# Predictions of a model fitted to DFT (not simulated directly)

We ran ML-r2SCAN with HSE06 band edges on As on Si's site in Lu2SiO5 [C2/c] (in the growth that favours it most) (remark: further charges may be stable) and found that its ΔE$_{f}$(q = +1) with the Fermi energy at the VBM is -2.5 eV.